Estimated by a model fitted to DFT

We ran ML-estimated r2SCAN+rVV10 on hexagonal zinc(0001)/hexagonal zirconium diboride (0001) and found that its work of separation is 3.19 J/m².
When P63/mmc NbSe2(0001) on P-31m SrSb2O6(11-20) is calculated with ML-estimated r2SCAN+rVV10 (remark: this method failed a lab check: work of separation), the work of separation is 0.33 J/m².
We ran ML-estimated r2SCAN+rVV10 on orthorhombic zirconium disilicide (010)/tetragonal La2BiO2(101) and found that its work of separation is 1.88 J/m².
When cubic niobium(110)/monoclinic lanthanum disilicate (011) is calculated with ML-estimated r2SCAN+rVV10 (remark: this method failed a lab check: work of separation), the work of separation is 1.33 J/m².
We ran ML-estimated r2SCAN+rVV10 on hexagonal CoSn(20-21)/orthorhombic SrCaSn(100) (remark: this method failed a lab check: work of separation) and found that its work of separation is 1.29 J/m².
We ran ML-estimated r2SCAN+rVV10 on R-3m ScAlCO(01-12) on Pnma SrCaSn(100) and found that its work of separation is 0.85 J/m².
When I4/mcm Mo2B(001) on P213 PdGa(100) is calculated with ML-estimated r2SCAN+rVV10, the work of separation is 3.65 J/m².
We ran ML-estimated r2SCAN+rVV10 on Pnma ZrPtGe(101) on P-31m BaSb2O6(10-11) (remark: this method failed a lab check: work of separation) and found that its work of separation is 2.37 J/m².
We ran ML-estimated r2SCAN+rVV10 on monoclinic bismuth diselenide (10-1)/trigonal SrZn2P2(0001) and found that its work of separation is 0.72 J/m².
When the indium(101)/ζ-Fe2N-type divanadium carbide (111) interface is calculated with ML-estimated r2SCAN+rVV10 (remark: this method has passed no lab check, and failed one on pairs that react), the work of separation is 2.46 J/m².
We ran ML-estimated r2SCAN+rVV10 on the scandium(0001)/TaN-terminated ε-Fe2N-type ditantalum nitride (−12−11) interface (remark: this method has passed no lab check, and failed one on pairs that react) and found that its work of separation is 3.72 J/m².
When cubic PtIn2(111)/orthorhombic Cu3Al(100) is calculated with ML-estimated r2SCAN+rVV10, the work of separation is 1.87 J/m².